Surrogate-model predictions

Within estimated HSE06 hybrid DFT, Ga-site Ge paired with a Ga interstitial (Ge$_\text{Ga}$–Ga$_\text{i}$) in zinc-blende GaAs (space group F$\bar{4}$3m, No. 216) (remark: shallow levels aren't counted) is found to have a (2+/0) thermodynamic transition level above the valence band edge of 1.16 eV.